# Machine-learning estimates (not first-principles results)

ML-r2SCAN+rVV10 run on C2 BaTi2O5(001) on Pm-3m BaSnO3(100) (remark: this method failed a lab check) finished: work of separation = 1.6 J/m²
ML-r2SCAN+rVV10 run on film of tetragonal AlGaAs2(112) [zincblende (110)] on orthorhombic ScAlN2(100) [wurtzite (11-20)], lattice match 2 (remark: this method failed a lab check) finished: work of separation = 1.3 J/m²
ML-r2SCAN+rVV10 run on film of cubic SrTiO3(110) on tetragonal CuAl2(110), lattice match 4 (remark: this method failed a lab check) finished: work of separation = 1.7 J/m²
ML-r2SCAN+rVV10 run on film of cubic Lu2Ti2O7(110) on monoclinic La2Si2O7(011) (remark: this method failed a lab check) finished: work of separation = 1.4 J/m²
ML-r2SCAN+rVV10 run on film of cubic TmAu(110) on tetragonal CdZnTe2(100) [zincblende (110)], lattice match 4 (remark: this method failed a lab check) finished: work of separation = 1.3 J/m²
ML-r2SCAN+rVV10 run on film of Heusler Co2MnGe(110) on hexagonal NdGa2(10-11) (remark: this method failed a lab check) finished: work of separation = 2.8 J/m²
ML-r2SCAN+rVV10 run on film of cubic SrTiO3(100) on cubic SrTiO3(110) (remark: this method failed a lab check) finished: work of separation = 1.7 J/m²
ML-r2SCAN+rVV10 run on I-42d CaGeN2(001) on F-43m ZnS(100) (remark: this method failed a lab check) finished: work of separation = 2.6 J/m²
ML-r2SCAN+rVV10 run on film of tetragonal AlInAs2(112) [zincblende (110)] on cubic SiGe(110) (remark: this method failed a lab check) finished: work of separation = 2.2 J/m²
ML-r2SCAN+rVV10 run on film of NaTl-type LiGa(110) on cubic CoSi(100), lattice match 2 (remark: this method failed a lab check) finished: work of separation = 2.2 J/m²
ML-r2SCAN+rVV10 run on film of tetragonal ZnF2(110) on cubic Mg2Sn(110), lattice match 4 (remark: this method failed a lab check) finished: work of separation = 1.3 J/m²
ML-r2SCAN+rVV10 run on P4/nmm CaHI(001) on Fm-3m ZrN(100) (remark: this method failed a lab check) finished: work of separation = 0.6 J/m²
ML-r2SCAN+rVV10 run on film of C15 NdMg2(111) on TiO2(110) [P4_2/mnm] (remark: this method failed a lab check) finished: work of separation = 2.6 J/m²
ML-r2SCAN+rVV10 run on Pa-3 CoS2(100) on Pbcm CaNb2O4(100) (remark: this method failed a lab check) finished: work of separation = 1.2 J/m²
ML-r2SCAN+rVV10 run on Pm-3m YAg(100) on I4/mcm W5Si3(110) (remark: this method failed a lab check) finished: work of separation = 3.5 J/m²
ML-r2SCAN+rVV10 run on film of bcc Na(100) on orthorhombic ScSi(001) (remark: this method failed a lab check) finished: work of separation = 0.8 J/m²
ML-r2SCAN+rVV10 run on I4/mmm In(101) on R-3m PdCoO2(0001), fit 4 (remark: this method failed a lab check) finished: work of separation = 3.9 J/m²
ML-r2SCAN+rVV10 run on film of orthorhombic AlGaN2(100) [wurtzite (11-20)] on cubic SrTiO3(100) (remark: this method failed a lab check) finished: work of separation = 3.1 J/m²
ML-r2SCAN+rVV10 run on P-3m1 PtTe2(0001) on P6/mmm ZrB2(0001), fit 3 (remark: this method failed a lab check) finished: work of separation = 2.4 J/m²
ML-r2SCAN+rVV10 run on P4/nmm InBi(102) on P63mc ZnO(0001)A (remark: this method failed a lab check) finished: work of separation = 1.2 J/m²
ML-r2SCAN+rVV10 run on film of cubic GaAs(110) on AlB2-type YbSi2(11-20) (remark: this method failed a lab check) finished: work of separation = 1.1 J/m²
ML-r2SCAN+rVV10 run on film of bcc Ta(111) on fcc Au(111) (remark: this method failed a lab check) finished: work of separation = 3.9 J/m²
ML-r2SCAN+rVV10 run on film of cubic NaBr(100) on TiO2(101) [P4_2/mnm] (remark: this method failed a lab check) finished: work of separation = 0.5 J/m²
ML-r2SCAN+rVV10 run on film of rhombohedral PdCoO2(0001) on monoclinic Ni3Sn4(001) (remark: this method failed a lab check) finished: work of separation = 4.0 J/m²